Surrogate-model predictions

ML-estimated r2SCAN+rVV10 gives Li(110) on top of LiF(110) (rock salt type) (remark: this method failed a lab check: a work of adhesion's change between two substrates) an ideal work of separation of 0.8 J/m^2.
ML-estimated r2SCAN+rVV10 predicts that R-3m CuRhO2(01-12) on P-4m2 AlInAs2(001) [zincblende (100)] has an ideal work of separation of 1.15 J/m^2.
ML-estimated r2SCAN+rVV10 predicts that I4/mcm W5Si3(110) on I-42d CuGaTe2(110) (remark: this method failed a lab check: work of separation) has an ideal work of separation of 2.16 J/m^2.
ML-estimated r2SCAN+rVV10 gives P63/mmc Re(0001) on R-3m Bi4Se3(0001) an ideal work of separation of 2.13 J/m^2.
ML-estimated r2SCAN+rVV10 predicts that Pnma CaTiO3(010) on R-3m SmSI(0001) has an ideal work of separation of 0.39 J/m^2.
ML-estimated r2SCAN+rVV10 predicts that I4/mmm SrGa4(112) on P6_3/mmc Mg(10-10) has an ideal work of separation of 1.28 J/m^2.
ML-estimated r2SCAN+rVV10 predicts that P6_3/mmc Mg(10-10) on P6_3mc CdS(10-10) (remark: this method failed a lab check: work of separation) has an ideal work of separation of 0.89 J/m^2.
ML-estimated r2SCAN+rVV10 gives Pm-3m LiTl(111) on Fd-3m LiZn(110) an ideal work of separation of 1.35 J/m^2.